Properties predicted by machine learning for real and hypothetical materials (not first-principles results):

ML-r2SCAN with HSE06 band edges predicts that the C_N defect in GaLa2N3 in C2/c (remark: further charges may be stable) has a (0/1-) thermodynamic transition level above the valence band edge of 1.01 eV. ML-r2SCAN with HSE06 band edges gives Zn on S's site in CdZn3S4 in I-42m (remark: further charges may be stable) a (0/1-) thermodynamic transition level above the valence band edge of 2.72 eV. ML-DD-RSH-CAM predicts that the N_O defect in O2Sn in Pbcn (remark: further charges may be stable) has a (0/1-) thermodynamic transition level above the valence band edge of 3.95 eV. ML-r2SCAN with HSE06 band edges gives the C_O defect in As2BaO8Zn2 in R-3 (remark: further charges may be stable) a (0/1-) thermodynamic transition level above the valence band edge of 3.61 eV. ML-r2SCAN+rVV10 with HSE06 band edges predicts that the Fe_Se defect in BaSe3 in P-421m (remark: further charges may be stable) has a (0/1-) thermodynamic transition level above the valence band edge of 1.34 eV. ML-DD-RSH-CAM predicts that the Fe_Bi defect in Bi2Se2Te in R-3m (remark: further charges may be stable) has a (0/1-) thermodynamic transition level above the valence band edge of 0.43 eV. ML-HSE06 hybrid DFT gives Ge on Te's site in BiRuTe in P21/c (remark: further charges may be stable) a (0/1-) thermodynamic transition level above the valence band edge of 0.22 eV. ML-r2SCAN+rVV10 with HSE06 band edges predicts that the Pd_Cd defect in CdSe in F-43m (remark: further charges may be stable) has a (0/1-) thermodynamic transition level above the valence band edge of 1.23 eV. ML-DD-RSH-CAM predicts that the In_Sn defect in S2Sn in P63mc (remark: further charges may be stable) has a (0/1-) thermodynamic transition level above the valence band edge of 0.87 eV. ML-r2SCAN+rVV10 with HSE06 band edges gives the Bi_Be defect in BeBi2Cs4 in R-3m (remark: further charges may be stable) a (0/1-) thermodynamic transition level above the valence band edge of 0.84 eV. ML-HSE06 hybrid DFT gives the Si_P defect in IrP3 in Im-3 (remark: further charges may be stable) a (0/1-) thermodynamic transition level above the valence band edge of 0.00 eV. ML-HSE06 hybrid DFT gives the Mg_Ga defect in Ga5O12Y3 in Ia-3d (remark: further charges may be stable) a (0/1-) thermodynamic transition level above the valence band edge of 0.68 eV. ML-HSE06 hybrid DFT predicts that the K_Ba defect in Ag2BaS3SeSn in P1 (remark: further charges may be stable) has a (0/1-) thermodynamic transition level above the valence band edge of 0.03 eV. ML-r2SCAN with HSE06 band edges gives the Li_Zn defect in As2CaZn2 in P-3m1 (remark: further charges may be stable) a (0/1-) thermodynamic transition level above the valence band edge of 0.01 eV. ML-r2SCAN+rVV10 with HSE06 band edges predicts that the As_i defect in AlAs in F-43m (remark: further charges may be stable) has a (0/1-) thermodynamic transition level above the valence band edge of 1.22 eV. ML-DD-RSH-CAM predicts that N on O's site in Y2O3 in C2/m (remark: further charges may be stable) has a (0/1-) thermodynamic transition level above the valence band edge of 3.02 eV. ML-r2SCAN with HSE06 band edges predicts that Mn on Ga's site in Lu3Ga5O12 in Ia-3d (remark: further charges may be stable) has a (0/1-) thermodynamic transition level above the valence band edge of 3.39 eV. ML-r2SCAN with HSE06 band edges predicts that C on N's site in TmHf3O3N3 in I213 (remark: further charges may be stable; 4f levels left out) has a (0/1-) thermodynamic transition level above the valence band edge of 1.46 eV. ML-DD-RSH-CAM predicts that the N_Te defect in Mg3N8P6Te6 in P-3 (remark: further charges may be stable) has a (0/1-) thermodynamic transition level above the valence band edge of 0.42 eV. ML-HSE06 hybrid DFT gives Cr on Sb's site in BiSbS3 in I-42m (remark: further charges may be stable) a (0/1-) thermodynamic transition level above the valence band edge of 0.78 eV. ML-r2SCAN with HSE06 band edges predicts that the V_Ga defect in GaMnNdO4 in P212121 (remark: further charges may be stable; 4f levels left out) has a (0/1-) thermodynamic transition level above the valence band edge of 1.01 eV. ML-r2SCAN meta-GGA predicts that the Gd_Zr defect in O2Zr in P21/c (remark: further charges may be stable; 4f levels left out) has a (0/1-) thermodynamic transition level above the valence band edge of 0.63 eV. ML-r2SCAN with HSE06 band edges gives Co on Zn's site in ZnS in R3m (remark: further charges may be stable) a (0/1-) thermodynamic transition level above the valence band edge of 2.84 eV. ML-r2SCAN with HSE06 band edges predicts that the Nb_Zr defect in BaO5Zr2 in C2/m (remark: further charges may be stable) has a (0/1-) thermodynamic transition level above the valence band edge of 4.43 eV.